{"formula": "Cs2Ag", "sg": "P-3m1", "xc": "ML-r²SCAN+rVV10", "shear modulus μ [GPa]": 3.60}
{"formula": "Co5Ga", "sg": "P-62m", "xc": "ML-r2SCAN meta-GGA", "B_0 [GPa]": 193}
{"formula": "Sr7Cr(O2)8", "sg": "Cm", "case": "(010) surface", "xc": "ML-r2SCAN meta-GGA", "surface energy [J m⁻²]": 0.57}
{"formula": "glassy Y–Si–S (18 at.% Y, 11 at.% Si and 71 at.% S)", "xc": "ML-r²SCAN+rVV10", "remark": "a learned potential made the glass", "modulus of elasticity [GPa]": 28.2}
{"formula": "Be3WMo2N6", "sg": "P3m1", "xc": "ML-r2SCAN meta-GGA", "predicted band gap E_g [eV]": 1.08}
{"formula": "I4/mmm La2BiO2(103) on P21/c Sr2B2O5(001), fit 2", "xc": "ML-r²SCAN+rVV10", "remark": "this method failed a lab check", "W_sep [J m⁻²]": 0.92}
{"formula": "BaAgP", "sg": "P63/mmc", "case": "v_Ag^0 center, Ag-rich regime", "xc": "ML-r²SCAN+rVV10", "defect formation energy [eV]": 0.32}
{"formula": "zirconium diantimonide (ZrSb2)", "sg": "C2/m", "case": "(20-1) surface plane", "xc": "ML-r2SCAN meta-GGA", "meta-GGA (r2SCAN) adsorption energy for *F [eV]": -1.20}
{"formula": "Hf36ZnSi17C18", "sg": "P-6m2", "xc": "ML-r2SCAN meta-GGA", "shear modulus μ [GPa]": 111}
{"formula": "Co3Ga3Ge", "sg": "R-3m", "xc": "ML-r2SCAN meta-GGA", "shear modulus μ [GPa]": 76}
{"formula": "interface of Al0.375Ga0.625As0.25Sb0.75 with In0.25Al0.75As0.6875Sb0.3125, (001) orientation, at the in-plane lattice constant of AlP0.0625Sb0.9375", "xc": "ML-HSE06 with spin–orbit coupling", "remark": "this method failed a lab check", "CBO (In0.25Al0.75As0.6875Sb0.3125 − Al0.375Ga0.625As0.25Sb0.75) [eV]": 0.03}
{"formula": "lanarkite-type lead oxymolybdate", "xc": "ML-HSE06 hybrid DFT", "electronic dielectric constant": 4.15}
{"formula": "elemental ruthenium (Ru)", "sg": "P63/mmc", "case": "dilute Se impurity", "xc": "ML-r2SCAN meta-GGA", "E_sol relative to the pure solute element [eV]": 1.92}
{"formula": "glassy silicon lanthanum aluminum oxide (La/(Si+La+Al) = 0.33, Al/(Si+La+Al) = 0.27)", "xc": "ML-HSE06 hybrid DFT", "remark": "a learned potential made the glass", "predicted energy gap including band tails [eV]": 5.65}
{"formula": "LaSc2Pd4Al", "sg": "R-3m", "xc": "ML-r2SCAN meta-GGA", "intraband plasma frequency [eV]": 3.48}
{"formula": "P-4m2 InGaSb2(100) [zincblende (110)] on Fm-3m Cu(111)", "xc": "ML-r²SCAN+rVV10", "remark": "this method failed a lab check", "W_sep [J m⁻²]": 1.73}